Estimated by a model fitted to DFT

formula & theory & remark & W_sep [J m⁻²] \\
\hline
Immm V3B4(001) on Cmcm ZrSi2(021) & ML-predicted r²SCAN+rVV10 & - & 4.1 \\
marcasite-type OsSb2(110) on top of rhombohedral Ba2PCl(10-14) & ML-predicted r²SCAN+rVV10 & - & 0.9 \\
Fd-3m HfMo2(110) on Fm-3m ScAs(100) & ML-predicted r²SCAN+rVV10 & - & 2.6 \\
Fm-3m Cu(100) on P63/mmc Zr(0001) & ML-predicted r²SCAN+rVV10 & - & 3.7 \\
hexagonal KSnAs(10-10) on top of orthorhombic Sr3Sn2O7(100) & ML-predicted r²SCAN+rVV10 & - & 0.7 \\
tetragonal NbPd3(112) on top of rhombohedral ZnSnF6(01-12) & ML-predicted r²SCAN+rVV10 & this method failed a lab check: work of separation & 1 \\
Pm-3m RbGeI3(110) on P-4m2 AlInAs2(112) [zincblende (110)] & ML-predicted r²SCAN+rVV10 & - & 0.3 \\
δ-NbN(100) on top of δ-ZnCl2(100) & ML-predicted r²SCAN+rVV10 & this method failed a lab check: work of separation & 1 \\
P4/nmm PrSF(001) on Fm-3m BaTe(100) & ML-predicted r²SCAN+rVV10 & - & 0.4 \\
hexagonal Dy(0001) on top of rhombohedral Pt2Te3(0001) & ML-predicted r²SCAN+rVV10 & - & 2.1 \\
bcc Nb(111) on top of orthorhombic YGe(001) & ML-predicted r²SCAN+rVV10 & - & 2.9 \\
Mo(110)/C54-structured TiSi2(010) interface & ML-predicted r²SCAN+rVV10 & this method has passed no lab check, and failed one on pairs that react & 4.2 \\
trigonal SrMg2As2(0001) on top of cubic CuCl(111)A & ML-predicted r²SCAN+rVV10 & - & 0.8 \\
bcc Nb(110) on top of cubic LaMg2(110) & ML-predicted r²SCAN+rVV10 & - & 2.4 \\
Fd-3m ZrW2(110) on Fd-3m TiW(100) [bcc (100)] & ML-predicted r²SCAN+rVV10 & - & 5 \\
tetragonal ZrH2(101) on top of orthorhombic Pt2Ge3(001) & ML-predicted r²SCAN+rVV10 & - & 2.2 \\
hexagonal Ru(10-10) on top of rhombohedral LiPb(01-12) & ML-predicted r²SCAN+rVV10 & - & 2.6 \\
fcc Co(100) on top of hexagonal Hf(0001) & ML-predicted r²SCAN+rVV10 & - & 4.8 \\
Pm-3m ScPd3(110) on Ia-3 La2O3(110) & ML-predicted r²SCAN+rVV10 & this method failed a lab check: work of separation & 2.1 \\
Fm-3m TaC(100) on Fm-3m Co2MnAl(100) & ML-predicted r²SCAN+rVV10 & - & 3.2 \\
hexagonal Be(10-11) on top of A15 Nb3Au(110) & ML-predicted r²SCAN+rVV10 & - & 4.3 \\
Cmcm Nb2B3(010) on I4/mmm SrO2(001) & ML-predicted r²SCAN+rVV10 & this method failed a lab check: work of separation & 5.1 \\
orthorhombic Ag2SiO3(010) on top of monoclinic MgWO4(010) & ML-predicted r²SCAN+rVV10 & - & 0.8 \\
CsCl-type NdCd(110) on top of monoclinic MgGeO3(110) & ML-predicted r²SCAN+rVV10 & this method failed a lab check: work of separation & 1.5 \\
rhombohedral ScAlCO(01-12) on top of zircon-type YVO4(110) & ML-predicted r²SCAN+rVV10 & - & 0.9 \\
Pb(001)/NaCl(001) interface & ML-predicted r²SCAN+rVV10 & this method failed a lab check: a work of adhesion's change between two substrates & 0.2 \\
R-3c Al2O3(01-12) on Pnma YAlO3(001) & ML-predicted r²SCAN+rVV10 & - & 1.8 \\
hexagonal Nb2AlC(10-10) on top of cubic HfPdSn(110) & ML-predicted r²SCAN+rVV10 & this method failed a lab check: work of separation & 2.5 \\
tetragonal HfH2(112) on top of cubic BP(100) & ML-predicted r²SCAN+rVV10 & this method failed a lab check: work of separation & 3 \\
P4/mmm CoPt(100) on P4/nmm ThOS(001) & ML-predicted r²SCAN+rVV10 & this method failed a lab check: work of separation & 2 \\
cubic LaNi2(100) on top of cubic Mo3Ga(111) & ML-predicted r²SCAN+rVV10 & - & 3.7 \\
P42/nmc HfO2(001) on Pnma CaH2(001) & ML-predicted r²SCAN+rVV10 & - & 1 \\